Surrogate-model predictions

Crystal	Method	Work of separation [J/m²]
R-3m Ti8C5(0001) on Fm-3m LaH2(111)	ML-r²SCAN+rVV10	2.7